amorphous La0.41Al0.3Ge0.29O1.645 by ML-DFT-r2SCAN (remark: a learned potential made the glass) => formation energy -3.08 eV/atom
PbAl2S4 in I-4 by ML-r2SCAN+rVV10, quasi-harmonic to first order => mean linear thermal expansion at 300 K by r2SCAN 11.2 10⁻⁶/K